Rough figures, taken from calculations and perturbed at random

Compound; Symmetry; Case; Theory; Result
BN; P63/mmc; Ti in interstitial configuration with charge +2, hexagonal, unpaired electrons: 2; approximate r2SCAN; migration energy (within the (0 0 1) plane) 0.85 eV
Sc2O3; Ia-3; C_int carrying total charge -2, bixbyite; approximate r2SCAN; activation energy for migration (in all three dimensions) 1.63 eV
monoclinic HfO2; -; interstitial Si atoms in charge state +4; approximate HSE06; migration barrier (within the (1 0 0) plane) 2.93 eV